Estimates only: a machine-learned model predicted what each named method would give, and no value below is a calculation or measurement. Some random noise has been added.

When a single Al interstitial at the boundary between Ge(001) and a film of Hf (remark: an idealized interface) is treated with surrogate r2SCAN, the segregation energy per atom (most stable interface position minus a position inside the semiconductor) is -3.2 eV.
Result for Be substituting for Si at the boundary between Si(110) and a film of ErSi (CrB type) (remark: an idealized interface), surrogate r2SCAN level, dopant segregation energy (positive if the dopant prefers the semiconductor interior to every interface site): about -1.89 eV.
The surrogate HSE06 data give the neutral binding energy (referenced to the two isolated neutral defects, positive if pairing is favoured) for a defect pair in germanium with the Cl interstitial next to the N_Ge substitutional defect as about 1.9 eV.
Note that the surrogate HSE06 defect-defect binding energy for a pair of adjacent defects in MoS2 (P63/mmc) comprising Cl on the S sublattice and Cu at an interstitial site (remark: all defects neutral) is 0.3 eV.
Question: For the YH2/Si(001) heterointerface hosting S on a host lattice site (remark: an idealized interface), what is the segregation energy (best interface site versus semiconductor bulk, negative values favour pile-up) in surrogate r2SCAN? Answer: -3.25 eV.
For a system consisting of interstitial Li at the plane of contact between NiGe and SiGe(001) (remark: an idealized interface), the surrogate r2SCAN interface segregation energy (lowest-energy interface site minus semiconductor bulk site) is about -0.53 eV.
This section concerns silicon containing an interstitial Cu atom attached to the BeV complex, whose sequential binding energy (energy with which the preformed neutral cluster holds one further neutral interstitial) in surrogate HSE06 is 3.2 eV.
Turning to the first-neighbour pair formed by one Te atom in place of a host O atom and P occupying one O site in SrTiO3 (I4/mcm), the surrogate HSE06 pair binding energy (energy of the isolated neutral defects minus that of the neutral pair) amounts to 1.9 eV.
For the binding energy for the S_O substitutional defect in the first coordination shell of C at an interstitial site in tetragonal SrTiO3 (remark: all defects neutral), the surrogate HSE06 value is -0.30 eV.
For the W-on-Si substitution and interstitial Mn side by side in silicon (remark: all defects neutral), the surrogate HSE06 binding energy is 2.2 eV.
Based on surrogate HSE06, the neutral-state binding energy for a pair of adjacent defects in 3C-SiC comprising Ca substituting for Si and S at an interstitial site is estimated at 1.98 eV.
